These calculated values have been blurred a little, so none is exact.

Method: approximate HSE06 + spin-orbit coupling; property: electron SBH shift; structure: the S-on-Si defect in atomic layer 3 (site 3, next to 4 Si atoms) of the Si/amorphous Hf0.50Si0.50 junction, sample 4; value: -0.7 eV.
Approximate r2SCAN+rVV10 with HSE06 band edges puts the p-type Schottky barrier height for Pnma Ru2Si(010) on C2/m SrBi2O4(100) (remark: this method failed a lab check: a barrier's change between two metals on one substrate) at about 2.8 eV.
Method: approximate hybrid DFT (HSE06); property: band offset CBM(Al0.25Ga0.75N) − CBM(GaN); structure: the Al0.25Ga0.75N-on-GaN(0001) heterointerface; value: 0.3 eV.
For Va(O)-H(i) in monoclinic ZnGaInO4 (P2/m, ordered alloy) (remark: v_O–H_i(+3) may not be converged), we find the approximate hybrid DFT (HSE06) metastable (3+/2+) charge transition level below the CBM to be about 0.61 eV.
